Neural-network predictions for real and hypothetical materials

Compound, Space group, Theory, G-modulus [GPa]
GaLu7Bi8O24, "P-1, no. 2", ML-r²SCAN, 49
Au2PtBi, Fm-3m, ML-r²SCAN, 13.9
Ga7Ag2Ba2La, "R-3m, no. 166", ML-r²SCAN, 29.4
CrAgIO6, "P-31c, no. 163", ML-r2SCAN+U, 27.7
SrGa2P2, R-3m, ML-r²SCAN, 50
SnGa2V2SO12, "Pbcm, no. 57", ML-r²SCAN, 61
AuCs2Ge, "I-42m, no. 121", ML-r²SCAN, 5.3
Ti3Au, P4/mmm, ML-r²SCAN, 61
GaAu5Pd6, "Immm, no. 71", ML-r²SCAN, 40.5
SnSrGe2Te2S2, "P-1, no. 2", ML-r2SCAN+rVV10, 18.3
Zn2RhBa3, "Pnma, no. 62", ML-r²SCAN, 8.3
Sc2Te, Immm, ML-PBEsol, 37.3
TaMoC2, "R-3m, no. 166", ML-r²SCAN, 217
Zr6Hf2Tb6AcSi11N3, "Amm2, no. 38", ML-r²SCAN, 82
TiSc, I41md, ML-r2SCAN+rVV10, 38.5
Ir4Co3Sb, "P4/mmm, no. 123", ML-r2SCAN+rVV10, 110
Pd7Cu2In12MnSc2, "P42/mmc, no. 131", ML-r²SCAN, 34.8
Ge2AsTe2, R3m, ML-r²SCAN, 14.4
Ho2Ga3B4Rh3, "P6/mmm, no. 191", ML-r²SCAN, 94
Ba3Ta6Tl2P10O44, P2/m, ML-r²SCAN, 33.5
Ba3ZnMo2O9, C2, ML-r2SCAN+U+rVV10, 71
Ru2CeO6, "Pnnm, no. 58", ML-r2SCAN+U, 72
Ti5Li2N6, "R-3m, no. 166", ML-PBEsol, 135
Mg3Li2F8, "C2/m, no. 12", ML-r²SCAN, 31.2